Machine-learning estimates, not calculations

We ran ML-r2SCAN+rVV10 on Pm-3m ErMg(100) on Fm-3m LaSe(100) and found that its work of separation is 1.3 J/m².
We ran ML-r2SCAN+rVV10 on a film of AlB2-type YbSi$_{2}$(10$\bar{1}$1) on cubic LaS(100) and found that its work of separation is 1.2 J/m².
We ran ML-r2SCAN+rVV10 on a film of orthorhombic Mo$_{2}$C(101) on rhombohedral KYS$_{2}$(0001) (remark: this method failed a lab check: work of separation) and found that its work of separation is 0.5 J/m².
When P6/mmm ZrB2(11-20) on I41md TaAs(001) is calculated with ML-r2SCAN+rVV10, the work of separation is 5 J/m².
We ran ML-r2SCAN+rVV10 on Cmcm NiB(110) on Fm-3m Al(100) and found that its work of separation is 3.2 J/m².
When R-3m Ba3As2O8(0001) on Pnma K2SO4(100) is calculated with ML-r2SCAN+rVV10, the work of separation is 0.7 J/m².
When a film of tetragonal Ir$_{3}$Si(101) on tetragonal Sr$_{3}$Ti$_{2}$O$_{7}$(001) is calculated with ML-r2SCAN+rVV10 (remark: this method failed a lab check: work of separation), the work of separation is 1.1 J/m².
When a film of hexagonal PdTe(10$\bar{1}$0) on cubic V$_{3}$Sb(110) is calculated with ML-r2SCAN+rVV10, the work of separation is 3.9 J/m².
When a film of hexagonal NbN(10$\bar{1}$1) on hcp Er(10$\bar{1}$1) is calculated with ML-r2SCAN+rVV10, the work of separation is 3.3 J/m².
When a film of tetragonal Ti$_{5}$Se$_{4}$(100) on tetragonal Na$_{2}$HgO$_{2}$(001) is calculated with ML-r2SCAN+rVV10 (remark: this method failed a lab check: work of separation), the work of separation is 1 J/m².
When the SrSnO$_{3}$(001) (orthorhombic perovskite structure)/AgMg(110) interface is calculated with ML-r2SCAN+rVV10 (remark: this method failed a lab check: a work of adhesion's change between two substrates), the work of separation is 2 J/m².
We ran ML-r2SCAN+rVV10 on a film of rhombohedral Bi(0001) on hexagonal CdSe(0001)A (remark: this method failed a lab check: work of separation) and found that its work of separation is 0.4 J/m².
We ran ML-r2SCAN+rVV10 on a film of cubic LaZn(110) on orthorhombic Nb$_{2}$C(011) and found that its work of separation is 2.4 J/m².
When a film of tetragonal Sn(100) on marcasite-type CuSe$_{2}$(010) is calculated with ML-r2SCAN+rVV10, the work of separation is 0.7 J/m².
We ran ML-r2SCAN+rVV10 on a film of hexagonal Nd(0001) on cubic GaN(110) (remark: this method failed a lab check: work of separation) and found that its work of separation is 2.6 J/m².
We ran ML-r2SCAN+rVV10 on Fd-3m LuRh2(110) on Fm-3m Ir(111) and found that its work of separation is 4.5 J/m².
We ran ML-r2SCAN+rVV10 on a film of rhombohedral Bi(0001) on trigonal La$_{2}$O$_{3}$(01$\bar{1}$1) (remark: this method failed a lab check: work of separation) and found that its work of separation is 0.4 J/m².
When a film of tetragonal NbPd$_{3}$(001) on cubic SrSe(100) is calculated with ML-r2SCAN+rVV10 (remark: this method failed a lab check: work of separation), the work of separation is 1.2 J/m².
When a film of hexagonal Ho(10$\bar{1}$0) on C49 ZrSi$_{2}$(021) is calculated with ML-r2SCAN+rVV10, the work of separation is 3.2 J/m².
When tetragonal CuBSe2(110) with a rhombohedral BaSnF6(01-12) overlayer is calculated with ML-r2SCAN+rVV10, the work of separation is 0.4 J/m².
We ran ML-r2SCAN+rVV10 on I-42d AgGaS2(101) on P63/mmc InGaO3(11-20) and found that its work of separation is 1 J/m².
We ran ML-r2SCAN+rVV10 on a film of cubic LaSn$_{3}$(100) on monoclinic Pt$_{3}$Si(110) and found that its work of separation is 2.8 J/m².
We ran ML-r2SCAN+rVV10 on a film of orthorhombic Ta$_{3}$N$_{5}$(001) on cubic CdF$_{2}$(111) and found that its work of separation is 1.2 J/m².
When a film of hexagonal CdSe(10$\bar{1}$0) on tetragonal ZnF$_{2}$(110) is calculated with ML-r2SCAN+rVV10, the work of separation is 0.4 J/m².